Estimates, from a fitted model

# ML-estimated thermal conductivity [W/(m K)]; ML-estimated enthalpy of formation [eV/atom]
NdBiSe2O 1.4 -1.7
Sr6Nb2O11 1.9 -3.2
CrPS 8 -0.67
GaRhO3 10 -1.6
LiNbSe4 1.5 -0.8
Hf6NiAs2 13 -0.77
Cu3SiP7 3.9 -0.22
Zr3Sb4Pd3 3.0 -0.8
CaCd3P2GeSb2 1.3 -0.34
Hf0.18Nb0.82B2 75 -0.78
Tl0.94Cs0.06I 0.35 -0.70
Yb2Te2O7 2.6 -2.4
HfIrSb 7.5 -1.0
Ag3VSe4 0.75 -0.34
LaBi0.9Sb0.1 1.9 -1.2
Ba3InSb3 0.77 -1.0